Learned estimates of DFT results for possibly hypothetical materials (not calculations)

- tetragonal NiLiAs [P4/nmm, No. 129]: ML-r2SCAN −Re(ε)/Im(ε) at a wavelength of 633 nm 0.50
- monoclinic YTlAs$_2$S$_6$ [P2$_1$, No. 4]: ML-r2SCAN+rVV10 and r2SCAN largest ω$_{LO}$ among the polar modes 438 cm⁻¹
- monoclinic C$_3$H$_4$N$_4$O [P2$_1$/c, No. 14]: ML-r2SCAN+rVV10 conduction-band density-of-states effective mass 6.3 m_e
- InGaAs (68.75% In)/InGaP (75% In) interface on a (001) InP substrate: ML-HSE06 with spin–orbit coupling estimated band gap E$_g$ of In$_{0.75}$Ga$_{0.25}$P 1.35 eV
- Ga8Ag2GeP6Se6 [Cmc21]: ML-r2SCAN+rVV10 formation energy E$_f$ calculated with spin–orbit coupling (SOC) -0.47 eV atom⁻¹
- trigonal Ni$_4$As$_7$Au [P$\bar{3}$m1, No. 164]: ML-r2SCAN formation energy E$_f$ calculated with spin–orbit coupling (SOC) -0.18 eV atom⁻¹
- tetragonal Hf$_2$Cu$_6$Bi$_3$Pd$_{28}$ [I$\bar{4}$, No. 82]: ML-r2SCAN luminous transmittance T$_{lum}$ for a 10 nm thin film 20.9 %
- ScMn12 [C2]: ML-r2SCAN B 64 GPa